# Learned estimates of DFT results for real and hypothetical materials (not simulated directly)

1. stack of two AsCl3 monolayers: ML-r2SCAN+rVV10 (remark: this method failed a lab check) work of adhesion (W_ad) 0.168 J/m2
2. film of Sc3Ir on silica: ML-r2SCAN (remark: a learned potential made the glass) ideal work of separation with unrelaxed surfaces 2.94 J/m2
3. Li7As3Se (P3m1): ML-r2SCAN B_0 36.0 GPa
4. melt-quenched amorphous Si7Sb8Te85: ML-r2SCAN+D3 (remark: a learned potential made the glass) predicted band gap E_g excluding band-tail states 0.90 eV
5. calcium stannate/Sr0.5Pb0.5TiO3 interface (substrate: SrHf0.5Ti0.5O3(001)): an ML model of a dielectric-dependent hybrid + spin-orbit coupling (remark: this method failed a lab check) barrier height for holes going from CaSnO3 to Sr0.5Pb0.5TiO3 -1.80 eV
6. K2RbU9O27 (No. 62): ML-r2SCAN+U formation energy per atom -3.23 eV atom⁻¹
7. Hf2TiN4 (No. 91), point defect V(N)^{0}, in the nitrogen-rich limit: ML-r2SCAN E_f 2.70 eV
8. melt-quenched amorphous 51.7SnO2·33.3ZnO·14.9Ga2O3: ML-r2SCAN (remark: a learned potential made the glass) total dielectric constant (electronic + ionic) 13.9
9. C6H18CaN2O7 (C2/c), (110) surface, from the bulk band edges: ML-HSE06 ionization potential 6.85 eV
10. LiCoAlF6(1 1 0) surface (No. 102), from the bulk band edges: ML-HSE06 ionization potential 8.43 eV
11. Ag3Sn2Ge3P6 (I-43m): ML-r2SCAN B_0 70 GPa
12. trigonal rubidium hexafluorogermanate, point defect V(F): ML-DD-RSH-CAM (remark: further charges may be stable) (1-/0) thermodynamic transition level above the valence band edge 9.34 eV